At the ML-r2SCAN+rVV10 level, Y$_2$SrTe$_4$ (space group I$\bar{4}$2d, No. 122) shows a predicted band gap of 1.50 eV.
At the ML-r2SCAN meta-GGA level, ScAg$_4$ in contact with β-Ga$_2$O$_3$(001) shows an interface energy of -1.53 J/m².
According to ML-r2SCAN meta-GGA, potassium bifluoride (space group R$\bar{3}$m, No. 166) (300 K) has an isotopically pure lattice thermal conductivity of 2.48 W/(m K).
According to ML-r2SCAN, quasi-harmonic to first order, NbSi$_5$ (space group Cmmm, No. 65) has a mean linear thermal expansion at 300 K by r2SCAN of 8.0 10⁻⁶/K.
According to ML-r2SCAN+rVV10 with HSE06 band edges, the HoS(100)/hexagonal ZnS(10$\bar{1}$0) [4H polytype] interface (remark: this method failed a lab check; 4f levels left out) has an electron barrier of 0.74 eV.
At the ML-r2SCAN+rVV10 level, YSe(100) on top of AlInP$_2$(112) [zincblende (110)] (remark: this method failed a lab check) shows a work of separation of 1.13 J/m².
According to ML-r2SCAN+rVV10, Al2H8AgV2O4Re (space group P-1) has a shear modulus of 37.1 GPa.
At the ML-r2SCAN with HSE06's shift level, GeSiAsTe glass (atomic ratio Ge:Si:As:Te = 23:12:24:41) (remark: a learned potential made the glass; this method failed a lab check) shows a predicted Tauc gap of 0.66 eV.
According to an ML model of a dielectric-dependent hybrid+SOC, Ba0.5Ca0.5ZrO3/La0.5Bi0.5In0.5Y0.5O3 on LaYO3(001) (remark: this method failed a lab check) has a hole barrier from the first layer into the second of -0.98 eV.
At the ML-r2SCAN+rVV10 with HSE06 band edges level, the Mo(110)/antifluorite-type Na$_2$O(110) interface shows an electron barrier of 0.11 eV.
According to ML-DFT (PBEsol), Sn$_4$La$_3$(41$\bar{5}$0) (space group R$\bar{3}$, No. 148) has a work function of 3.46 eV.
According to ML-r2SCAN meta-GGA, a Ru$_3$Co gate electrode on ZrO$_2$ (remark: a learned potential made the glass; this method failed a lab check) has an effective work function of 4.50 eV.
At the ML-r2SCAN meta-GGA level, LiCuNiF6 (space group P42nm) shows a shear modulus of 43.5 GPa.
At the ML-r2SCAN meta-GGA level, Sr$_3$O$_6$S (space group Ccce, No. 68) (300 K) shows an isotopically pure lattice thermal conductivity of 1.49 W/(m K).
At the ML-r2SCAN+rVV10 level, the Ru(11$\bar{2}$0)/monolayer GaSe contact shows a unrelaxed work of separation of 1.56 J/m².
According to ML-r2SCAN+rVV10, C12H12AgBr3O5 (space group P-1) has a mean electron mass of 5.2 electron masses.
At the ML-r2SCAN with hybrid band edges level, a Zr$_{0.8}$Ga$_{0.2}$O$_{1.9}$ gate dielectric on Ge (remark: a learned potential made the glass; this method failed a lab check) shows an electron barrier of 2.12 eV.
At the ML-r2SCAN meta-GGA level, BiMo(BO3)2 (space group C2) (at 300 K) shows an isotopically pure lattice thermal conductivity of 3.8 W/(m K).
At the ML-r2SCAN meta-GGA level, In$_2$AuPd$_9$ (space group P4/mmm, No. 123) shows an energy of formation of -0.33 eV per atom.
At the ML-r2SCAN meta-GGA level, the B–Al exchange defect in Al$_{10}$Mg$_9$LaB$_2$ (space group I4mm, No. 107) (charge: 0) shows an energy to exchange two nearby atoms of 1.42 eV.
According to ML-r2SCAN meta-GGA, the Ag–Te exchange defect in Ag$_2$Y$_5$Te (space group I4/mcm, No. 140) (charge: 0) has an energy to exchange two nearby atoms of 0.88 eV.
According to ML-r2SCAN meta-GGA, Sn$_3$Pd$_2$La(210) (space group Pbcm, No. 57) has an adsorption energy of F by r2SCAN of -1.81 eV.
At the ML-HSE06 hybrid DFT level, Ca$_{\mathrm{Cs}}$ in cubic cesium potassium antimonide (remark: further charges may be stable) shows a transition level above valence band (+1/0) of 1.79 eV.
According to ML-r2SCAN with HSE06's shift, amorphous Ti89Zr11 oxide (remark: a learned potential made the glass; this method failed a lab check) has a predicted Tauc gap of 4.02 eV.
At the ML-HSE06+SOC level, the Ge$_{0.53125}$Si$_{0.46875}$/Ge$_{0.9375}$Si$_{0.0625}$ heterojunction, (001) orientation, at the in-plane lattice constant of Si (remark: this method failed a lab check) shows an electron barrier from the first layer into the second of 0.18 eV.
According to ML-r2SCAN+U, TiCoBa$_2$O$_5$ (space group P2$_1$, No. 4) has a shear modulus of 34.4 GPa.
According to ML-HSE06 on a learned potential's paths, H interstitial migration in PrHF$_{10}$As$_2$ (space group P2$_1$/m, No. 11) (ion charge: 1, path: the easiest) has a migration barrier of 0.37 eV.
According to ML-r2SCAN meta-GGA, Pr$_2$Te$_4$O$_{11}$ (space group C2/c, No. 15) has a shear modulus of 34.0 GPa.
According to ML-r2SCAN meta-GGA, a dilute Mo solute in Y (space group P63/mmc) has a heat of solution from its element of 1.52 eV.
At the ML-r2SCAN meta-GGA level, Ni$_3$Lu$_2$Ca$_2$C$_4$ (space group Fmmm, No. 69) shows a plasma frequency of 2.80 eV.
According to ML-HSE06+SOC, the ZnSe$_{0.9375}$S$_{0.0625}$/GaAs heterojunction, (001) orientation, at the in-plane lattice constant of In$_{0.25}$Ga$_{0.75}$As (remark: this method failed a lab check) has a hole barrier from the first layer into the second of -0.91 eV.
At the ML-r2SCAN meta-GGA level, (Zn,V)O$_x$-inserted amorphous SiO$_2$/HfO$_2$ at a cation dose of 10.9×10¹⁴ cm⁻² (50% Zn, 50% V) (remark: a learned potential made the glass; this method failed a lab check; the HfO2 is largely crystalline) shows a threshold shift of -0.192 V.